Estimates, from a fitted model

For each compound: ML-estimated modulus of compression [GPa]; ML-estimated θ_D [K]; ML-estimated total thermal conductivity [W/(m K)]; ML-estimated formation enthalpy [eV/atom]; ML-estimated atomic volume [Å³]
Ag2Ge2Ho, 90 270 29 -0.40 19.26
LiMn1.96Si0.04O4, 120 490 4.1 -2.08 10.00
HfFeMo, 180 320 17 -0.20 15.92
SiIr3B2, 290 320 19 -0.35 11.38
B2Rh, 260 590 49 -0.26 8.92
Cr2Sc (Fd-3m), 130 420 24 0.01 15.47
Mg0.77Eu0.23O, 140 610 6.0 -3.08 11.19
MgMn, 58 360 17 0.01 17.45
CsK2HfF7, 28 230 0.9 -3.60 18.32
Ge2Mn (P6/mmm), 90 380 11 -0.07 15.10
Ni0.92Rh0.08, 190 450 90 -0.02 11.18
CrOsP, 230 460 11 -0.41 12.99
F2, 4.0 160 2.3 -0.22 15.15
Mg1.2Co4.8MnO8, 170 510 4.1 -1.70 10.08
NdO3Sm, 140 390 2.1 -3.77 15.19
Ni4O12Sr, 90 410 3.9 -0.92 11.74
GeLuTl2, 60 140 21 -0.32 23.6
Pt0.9603Fe0.0097S2, 49 250 62 -0.37 18.27
As3CuSn2, 63 250 3.6 -0.08 25.3
NdCs2F5, 28 190 1.0 -3.64 22.4
Ga(ClO3)3 (P63), 22 270 2.1 -0.38 14.56
FeLu5O13Pr3, 160 380 2.0 -3.58 13.56
Cu11N3, 120 310 4.2 0.20 13.22
NbMo2 (Fd-3m), 250 360 44 -0.03 16.66
CdPd3S4, 110 250 3.5 -0.45 18.10
H3K3O2S3Si, 19 260 1.0 -1.42 18.89
Zn(CO)2, 61 370 3.4 -0.88 12.58
AgNb, 150 290 44 0.13 17.35
Co3Ga2In, 160 390 36 -0.21 13.14
AlSi7 (Imma), 90 540 16 0.02 19.67
NP2, 46 430 33 -0.04 14.97
Mg7O19SnV4, 110 580 3.6 -2.73 11.49